{"formula": "CoAl2BO6", "sg": "Pnma", "xc": "ML-r²SCAN+U", "maximum on-site magnetic moment [μB]": 2.2}
{"formula": "Ti5Zn6Cu3Pd10", "sg": "P6/mmm", "xc": "ML-DFT-PBEsol", "maximum on-site magnetic moment [μB]": 0.30}
{"formula": "AgMn2Pt5", "sg": "Cmmm", "xc": "ML-DFT-r2SCAN", "maximum on-site magnetic moment [μB]": 4}
{"formula": "MnTiO4", "sg": "Cmmm", "xc": "ML-r²SCAN+U", "maximum on-site magnetic moment [μB]": 2.6}
{"formula": "Li3NiFeSc3O8", "sg": "C2", "xc": "ML-r²SCAN+U+rVV10", "maximum on-site magnetic moment [μB]": 3.4}
{"formula": "Tc3MoB2", "sg": "Fmm2", "xc": "ML-DFT-r2SCAN", "maximum on-site magnetic moment [μB]": 0.37}
{"formula": "Sr7LaCu4(PbO4)(AsO4)7", "sg": "Pm", "xc": "ML-r²SCAN+U", "maximum on-site magnetic moment [μB]": 0.7}
{"formula": "BaY2MnHPS2F2", "sg": "R3m", "xc": "ML-DFT-r2SCAN", "maximum on-site magnetic moment [μB]": 4}
{"formula": "Co2Cr6Cu2H5", "sg": "P-3m1", "xc": "ML-DFT-r2SCAN", "maximum on-site magnetic moment [μB]": 2.3}
{"formula": "SnRuF8", "sg": "P-1", "xc": "ML-r²SCAN+rVV10", "maximum on-site magnetic moment [μB]": 1.2}
{"formula": "CaV(CO3)2", "sg": "R-3", "xc": "ML-r²SCAN+U", "maximum on-site magnetic moment [μB]": 2.3}
{"formula": "NiFeO2", "sg": "R-3m", "xc": "ML-DFT-HSE06", "maximum on-site magnetic moment [μB]": 3.7}